ML-RPBE predicts that the (211) face of Ca3Ga24Cu4Si3Ge4 (I-4m2, No. 119) has an energy of adsorption of OH (GGA-RPBE) of -0.8 eV.